Rough figures, taken from calculations and perturbed at random

compound & space group & case & theory & remark & result \\
\hline
HfO2 & Pca21 & Sc on Hf's site next to Ta on Hf's site & approximate HSE06 hybrid DFT & - & binding energy (positive if they attract) (Sc_Hf(-1) + Ta_Hf(+1) → Sc_Hf–Ta_Hf(0)) 0.52 eV \\
low quartz (O$_{2}$Si) & - & As$_\text{Si}$-Mg$_\text{Si}$ associate & approximate HSE06 hybrid DFT & As_Si–Mg_Si(-3) has rearranged away from the named sites; the host may rearrange around As_Si–Mg_Si(-3); As_Si–Mg_Si(-3) may not be converged & transition level above valence band (-1/-3) 6.15 eV \\